Estimated by a model fitted to DFT

I4/mmm KAgO(110) on P2/c GdTaO4(001) was studied in ML-estimated r2SCAN+rVV10, where its ideal work of separation (W_sep) equals 0.77 J m-2.
Within ML-estimated r2SCAN+rVV10, Fm-3m Ir(111) on Pnma Ca3SiO(100) (remark: this method failed a lab check: work of separation) is found to have an ideal work of separation (W_sep) of 2 J m-2.
Within ML-estimated r2SCAN+rVV10, a cubic Co2MnSi(110)/orthorhombic Cr3C2(001) junction is found to have an ideal work of separation (W_sep) of 4.44 J m-2.
Pm-3m HoMg(110) on P42/mnm TiO2(110) was studied in ML-estimated r2SCAN+rVV10 (remark: this method failed a lab check: work of separation), where its ideal work of separation (W_sep) equals 2.87 J m-2.
Within ML-estimated r2SCAN+rVV10, an orthorhombic HfTe5(010)/tetragonal K2PdCl4(100) junction (remark: this method failed a lab check: work of separation) is found to have an ideal work of separation (W_sep) of 0.16 J m-2.
Within ML-estimated r2SCAN+rVV10, a Sc(0001)/O-terminated delafossite-structured PtCoO2(0001) stack (remark: this method has passed no lab check, and failed one on pairs that react) is found to have a separation work of 6.41 J m-2.
a cubic ThTe(110)/rhombohedral BiI3(01-12) junction was studied in ML-estimated r2SCAN+rVV10 (remark: this method failed a lab check: work of separation), where its ideal work of separation (W_sep) equals 1.14 J m-2.
Within ML-estimated r2SCAN+rVV10, a hexagonal Zr(0001)/monoclinic MoO2(10-1) junction is found to have an ideal work of separation (W_sep) of 3.81 J m-2.
a cubic Y2C3(100)/tetragonal MnPt(001) junction was studied in ML-estimated r2SCAN+rVV10, where its ideal work of separation (W_sep) equals 2.67 J m-2.
a tetragonal FePt(100)/hexagonal TaSi2(10-10) junction was studied in ML-estimated r2SCAN+rVV10, where its ideal work of separation (W_sep) equals 5.1 J m-2.
Within ML-estimated r2SCAN+rVV10, a cubic LaCd(110)/cubic LaMg(100) junction is found to have an ideal work of separation (W_sep) of 1.5 J m-2.
Within ML-estimated r2SCAN+rVV10, a trigonal NiTe2(0001)/cubic Ag(111) junction is found to have an ideal work of separation (W_sep) of 1.21 J m-2.
a rhombohedral NaErS2(10-11)/trigonal CaMg2N2(0001) junction was studied in ML-estimated r2SCAN+rVV10, where its ideal work of separation (W_sep) equals 0.73 J m-2.
Pnma Ni2Ge(100) on Ibam Ba2ZnSb2(010) was studied in ML-estimated r2SCAN+rVV10 (remark: this method failed a lab check: work of separation), where its ideal work of separation (W_sep) equals 1.41 J m-2.
Within ML-estimated r2SCAN+rVV10, I4/mmm K2HgO2(001) on I41/a CaZnF4(001) is found to have an ideal work of separation (W_sep) of 0.44 J m-2.
Pmn21 AgCd2GaS4(100) on P21/c ZrO2(11-1) was studied in ML-estimated r2SCAN+rVV10, where its ideal work of separation (W_sep) equals 0.71 J m-2.